Machine-learning estimates, not calculations

Crystal; Method; Work of separation [J/m2]
body-centered cubic potassium(100)/hexagonal PtSn(10-10); estimated r2SCAN+rVV10; 1.23
hexagonal LaCu2(0001)/body-centered cubic molybdenum(110); estimated r2SCAN+rVV10; 3.66